Compound & Functional & Remark & Young's modulus [GPa] \\
\hline
amorphous Cu62Co25Al13 & ML-r²SCAN & a learned potential made the glass; the modulus is about 15% above a fully relaxed glass's & 106 \\